NbNi3 on Ge(110); ML-r2SCAN with HSE06 band edges (remark: this method failed a lab check); φBn 0.51 eV
C9H13NO3 (space group P2_1, No. 4), (10-2) facet; ML-r2SCAN+rVV10; surface energy σ 0.13 J/m^2
sodium silicide (NaSi) (space group C2/c, No. 15), Al replacing Si (Al_Si), under the most favorable growth conditions for the defect; ML-r2SCAN with HSE06 band edges (remark: further charges may be stable); ΔHf (EF = E_VBM + Eg/2) 0.99 eV
La-Ni compound La5Ni11 (space group R3m, No. 160); ML-r2SCAN; compression modulus 101 GPa